Values estimated by a neural network:

formula, symmetry, case, method, remark, result
Y2CuPCl2, I-4m2, "neutral Cu vacancy, Cu-rich", ML-r2SCAN+rVV10, -, defect formation enthalpy ΔHf 0.15 eV
LuNaO2, P21/c, O vacancy, ML-DD-RSH-CAM, further charges may be stable, (0/-) level relative to the valence band maximum 6.70 eV
Cr11NiS16, C2/m, -, ML-HSE, -, estimated band gap 0.00 eV
P12H6KF4Se2S (010), P21/m, from the bulk band edges, ML-HSE, -, ionization potential 5.77 eV